Values estimated by a neural network for possibly hypothetical materials (not first-principles results).

orthorhombic zinc monoarsenide, (010) facet, from the bulk band edges by ML-HSE06 hybrid DFT -> ionization energy 4.91 eV
Cd2AlTaO6 (#148), (10-17) facet, from the bulk band edges by ML-r2SCAN meta-GGA -> ionization energy 7.07 eV
YNiBi (#216), (331) facet, from the bulk band edges by ML-HSE06 hybrid DFT -> ionization energy 3.56 eV
Ca3(BO3)P (#194), (0001) facet, from the bulk band edges by ML-r2SCAN meta-GGA -> ionization energy 5.59 eV
CsPO2NH (#148), (10-14) facet, from the bulk band edges by ML-r2SCAN meta-GGA -> ionization energy 6.01 eV
SrGe2BiSe2F5 (P-1), (010) surface, from the bulk band edges by ML-HSE06 hybrid DFT -> ionization energy 5.48 eV
Ca2CdP2 (#36), (110) facet, from the bulk band edges by ML-r2SCAN meta-GGA -> ionization energy 3.69 eV
RbGa2P5O16 (#7), (010) facet, from the bulk band edges by ML-r2SCAN meta-GGA -> ionization energy 9.09 eV
CoNbO4 (#12), (201) facet, from the bulk band edges by ML-r2SCAN meta-GGA -> ionization energy 7.14 eV
ordered Hg0.5Zn0.5S (#8), (11-1) facet, from the bulk band edges by ML-r2SCAN+rVV10 -> ionization energy 5.93 eV
Mg3Nb2O8 (#12), (111) facet, from the bulk band edges by ML-r2SCAN meta-GGA -> ionization energy 7.98 eV
Cs4RbCl5 (Immm), (110) surface, from the bulk band edges by ML-HSE06 hybrid DFT -> ionization energy 6.62 eV